Predictions of a model fitted to DFT for materials that may not exist.

[ML-r2SCAN+rVV10] amorphous TiO2–Bi2O3 (87 mol% TiO2, 13 mol% Bi2O3) (remark: a learned potential made the glass): formation energy = -2.92 eV/atom
[ML-DFT (r2SCAN)] (010)-oriented Pt3Po surface (space group Pmmn): adsorption energy of NH3 by r2SCAN = -0.55 eV
[ML-r2SCAN+rVV10] film of Al(111) on Ti2N(111) (anti-rutile structure) (remark: this method failed a lab check): work of separation = 2.37 J/m²
[ML-DFT (r2SCAN)] SrTmTiTlO5 (space group Cmcm): mean electron effective mass = 0.95 electron masses